Machine-learning estimates, not calculations

| formula | space group | case | theory | remark | result |
|---|---|---|---|---|---|
| diamond-cubic Si | Fd-3m, no. 227 | diffusion of interstitial iron, q=+2 | ML-predicted HSE06 | - | migration barrier 0.75 eV |
| ferroelectric orthorhombic HfO<sub>2</sub> | - | S<sub>O</sub>-Mg<sub>Hf</sub> pair | ML-HSE06 | shallow levels aren't counted | (4+/2+) level's depth below the conduction band minimum 4.48 eV |
| sphalerite ZnSe | - | Ga<sub>Zn</sub>-Cu<sub>Zn</sub> pair | ML-predicted HSE06 | - | association energy (positive = bound) for (Cu<sub>Zn</sub>–Ga<sub>Zn</sub>) (q = +1) from Cu<sub>Zn</sub> (q = 0) + Ga<sub>Zn</sub> (q = +1) 0.17 eV |
| 2H-WSe<sub>2</sub> | P6<sub>3</sub>/mmc, no. 194 | Zr<sub>W</sub>-Ti<sub>W</sub> pair | ML-predicted HSE06 | shallow levels aren't counted | (2−/3−) level relative to the valence band maximum 1.2 eV |
| CuAu-type InGaAs<sub>2</sub> | - | Nb<sub>In</sub>-C<sub>In</sub> pair, ordered mixed crystal | ML-estimated HSE06 | - | association energy (positive = bound) for E<sub>F</sub> at the CBM 0.2 eV |
| bixbyite In2O3 | Ia-3 | interstitial Li next to interstitial N | surrogate HSE06 | - | association energy (positive = bound) for (Li<sub>i</sub>–N<sub>i</sub>) (q = +2) from Li<sub>i</sub> (q = +1) + N<sub>i</sub> (q = +1) -0.03 eV |
| monoclinic ZrO<sub>2</sub> | P2<sub>1</sub>/c, no. 14 | C<sub>i</sub>-As<sub>Zr</sub> pair | surrogate HSE06 | - | association energy (positive = bound) for (As<sub>Zr</sub>–C<sub>i</sub>) (q = +1) from As<sub>Zr</sub> (q = +1) + C<sub>i</sub> (q = 0) 2.02 eV |
| cubic diamond (C) | - | Mn<sub>i</sub>-P<sub>C</sub> pair | ML-predicted HSE06 | - | association energy (positive = bound) for E<sub>F</sub> at the CBM 2.22 eV |
| α-quartz SiO2 | P3221 | vacancy of Si next to interstitial H | ML-predicted HSE06 | shallow levels aren't counted | (−/2−) level relative to the valence band maximum 4.89 eV |
| rock-salt MgO | - | Ni<sub>i</sub>-Cu<sub>Mg</sub> pair | ML-estimated HSE06 | shallow levels aren't counted | (2+/+) level relative to the valence band maximum 2.07 eV |
| CdTe | F-43m | Au migration by the interstitial mechanism, zinc-blende, charge +1 | ML-r2SCAN | - | migration barrier 0.49 eV |
| ordered crystalline InGaZnO<sub>4</sub> | P2/m, no. 10 | diffusion of interstitial calcium, q=+2 | estimated HSE06 | - | migration barrier 1.1 eV |
| hexagonal GaN | - | Ga<sub>i</sub>-Na<sub>Ga</sub> pair | surrogate HSE06 | shallow levels aren't counted | (2+/+) level's depth below the conduction band minimum 3.1 eV |
| HfSiO<sub>4</sub> | I4<sub>1</sub>/amd, no. 141 | Y<sub>Hf</sub>-As<sub>Si</sub> pair | estimated HSE06 | - | association energy (positive = bound) for (As<sub>Si</sub>–Y<sub>Hf</sub>) (q = -4) from As<sub>Si</sub> (q = -3) + Y<sub>Hf</sub> (q = -1) -0.81 eV |
| β-Ga2O3 | C2/m | Ca on Ga's site next to interstitial Mn | ML-estimated HSE06 | - | association energy (positive = bound) for E<sub>F</sub> at midgap 1.02 eV |
| rutile GeO2 | P42/mnm | Al on Ge's site next to interstitial Fe | ML-predicted HSE06 | shallow levels aren't counted | (+/0) level relative to the valence band maximum 2.5 eV |
| wurtzite ZnO | P63mc | Ba on Zn's site next to interstitial N | ML-HSE06 | - | association energy (positive = bound) for (Ba<sub>Zn</sub>–N<sub>i</sub>) (q = 0) from Ba<sub>Zn</sub> (q = 0) + N<sub>i</sub> (q = 0) 0.2 eV |
| wurtzite BeO | P63mc | C on Be's site next to In on Be's site | ML-HSE06 | - | association energy (positive = bound) for (C<sub>Be</sub>–In<sub>Be</sub>) (q = +1) from C<sub>Be</sub> (q = 0) + In<sub>Be</sub> (q = +1) 0.81 eV |
| bixbyite Y<sub>2</sub>O<sub>3</sub> | - | Li<sub>Y</sub>-Ca<sub>Y</sub> pair | ML-HSE06 | - | association energy (positive = bound) for (Ca<sub>Y</sub>–Li<sub>Y</sub>) (q = -3) from Ca<sub>Y</sub> (q = -1) + Li<sub>Y</sub> (q = -2) -0.39 eV |
| rutile (TiO<sub>2</sub>) | - | Y<sub>Ti</sub>-S<sub>O</sub> pair | estimated HSE06 | - | association energy (positive = bound) for Fermi level at the host's own trapped hole's level 0.3 eV |
| 2H-MoS<sub>2</sub> | P6<sub>3</sub>/mmc, no. 194 | Nb<sub>Mo</sub>-Mg<sub>Mo</sub> pair | ML-predicted HSE06 | - | association energy (positive = bound) for (Mg<sub>Mo</sub>–Nb<sub>Mo</sub>) (q = -2) from Mg<sub>Mo</sub> (q = -1) + Nb<sub>Mo</sub> (q = -1) -0.28 eV |
| h-BN | P63/mmc | Sb on B's site next to interstitial H | ML-HSE06 | - | association energy (positive = bound) for (Sb<sub>B</sub>–H<sub>i</sub>) (q = +1) from Sb<sub>B</sub> (q = 0) + H<sub>i</sub> (q = +1) 3.07 eV |
| 2H-AlN | - | Cr<sub>i</sub>-Lu<sub>Al</sub> pair | ML-HSE06 | - | association energy (positive = bound) for neutral defects 0.53 eV |
| cubic Sc<sub>2</sub>O<sub>3</sub> | Ia-3, no. 206 | In<sub>Sc</sub>-B<sub>Sc</sub> pair | ML-predicted HSE06 | - | association energy (positive = bound) for (B<sub>Sc</sub>–In<sub>Sc</sub>) (q = -2) from B<sub>Sc</sub> (q = -2) + In<sub>Sc</sub> (q = 0) 0.58 eV |